Values estimated by a neural network for known or invented materials.

ordered Zn₀.₅Cd₀.₅TeSe₃As₂ (P1, No. 1), Se self-interstitial / ML-hybrid DFT (HSE06) (remark: further charges may be stable) / transition level above valence band (+1/0) 0.4 eV